ML estimates for real and hypothetical materials

orthorhombic ordered Ga0.2Al0.8P (space group Imm2) (temp. 300 K) was studied in ML-r²SCAN, where its four-phonon percentage of the total scattering rate of heat-carrying phonons equals 5.9.
Within ML-r2SCAN+U, tetragonal CrNpO4 (space group I41/amd) (temp. 300 K) is found to have a four-phonon percentage of the total scattering rate of heat-carrying phonons of 3.82.
Within ML-r²SCAN, perovskite HoO3Sc (temp. 300 K) is found to have a four-phonon percentage of the total scattering rate of heat-carrying phonons of 22.1.
Within ML-r²SCAN, monoclinic Lu7O32Ta8Tl (space group C2) (temp. 300 K) is found to have a four-phonon percentage of the total scattering rate of heat-carrying phonons of 6.7.
Within ML-r²SCAN, monoclinic Bi4CoIn2Pd2Rh3Zr6 (space group C2/m) (temp. 300 K) is found to have a four-phonon percentage of the total scattering rate of heat-carrying phonons of 3.88.
Within ML-r2SCAN+U, rhombohedral FeMg2O6Ru (space group R3) (temp. 300 K) is found to have a four-phonon percentage of the total scattering rate of heat-carrying phonons of 3.63.
Within ML-r2SCAN+U, orthorhombic As2MgO5 (space group Cmcm) (temp. 300 K) is found to have a four-phonon percentage of the total scattering rate of heat-carrying phonons of 16.2.
Zn3HgO4 (space group Pmn21) (at 300 K) was studied in ML-r²SCAN, where its four-phonon percentage of the total scattering rate of heat-carrying phonons equals 18.4.
Within ML-r2SCAN+U, monoclinic Mn2O9SbZn3 (space group C2/c) (temp. 300 K) is found to have a four-phonon percentage of the total scattering rate of heat-carrying phonons of 7.1.
MgMn2(PO4)2 (space group P-1) (at 300 K) was studied in ML-r2SCAN+U, where its four-phonon percentage of the total scattering rate of heat-carrying phonons equals 8.7.
K3ScO3 (space group P213) (at 300 K) was studied in ML-r²SCAN, where its four-phonon percentage of the total scattering rate of heat-carrying phonons equals 11.1.
CuMg2P2O8 (space group P21/c) (at 300 K) was studied in ML-r²SCAN, where its four-phonon percentage of the total scattering rate of heat-carrying phonons equals 5.13.
orthorhombic Ca3F13LaSi (space group P212121) (temp. 300 K) was studied in ML-r²SCAN, where its four-phonon percentage of the total scattering rate of heat-carrying phonons equals 15.4.
Within ML-r²SCAN, orthorhombic GaMgO2 (space group Cmmm) (temp. 300 K) is found to have a four-phonon percentage of the total scattering rate of heat-carrying phonons of 9.0.
monoclinic S16SrZn15 (space group P21) (temp. 300 K) was studied in ML-r2SCAN+rVV10, where its four-phonon percentage of the total scattering rate of heat-carrying phonons equals 13.8.
monoclinic BaCuGaLaO5 (space group Cm) (temp. 300 K) was studied in ML-r²SCAN, where its four-phonon percentage of the total scattering rate of heat-carrying phonons equals 9.2.
Within ML-r²SCAN, monoclinic Ac2O3 (space group P21/c) (temp. 300 K) is found to have a four-phonon percentage of the total scattering rate of heat-carrying phonons of 11.8.
K2La2PaSe6 (space group C2/m) (at 300 K) was studied in ML-r2SCAN+rVV10, where its four-phonon percentage of the total scattering rate of heat-carrying phonons equals 8.0.
triclinic CCsS4Tb (space group P1) (temp. 300 K) was studied in ML-r2SCAN+rVV10, where its four-phonon percentage of the total scattering rate of heat-carrying phonons equals 13.3.
Within ML-r2SCAN+U, CaFe2Se4 (space group Pnma) (at 300 K) is found to have a four-phonon percentage of the total scattering rate of heat-carrying phonons of 7.8.
tetragonal Al2Cr12Se24Zn3 (space group I-4m2) (temp. 300 K) was studied in ML-r2SCAN+rVV10, where its four-phonon percentage of the total scattering rate of heat-carrying phonons equals 3.96.
rhombohedral Mn3O6W (space group R3) (temp. 300 K) was studied in ML-r2SCAN+U, where its four-phonon percentage of the total scattering rate of heat-carrying phonons equals 8.3.
Within ML-r2SCAN+U, GaO(OH) (space group Pmn21) (at 300 K) is found to have a four-phonon percentage of the total scattering rate of heat-carrying phonons of 5.05.
rhombohedral I5La10Nd3O20Tb2 (space group R3m) (temp. 300 K) was studied in ML-r²SCAN, where its four-phonon percentage of the total scattering rate of heat-carrying phonons equals 7.3.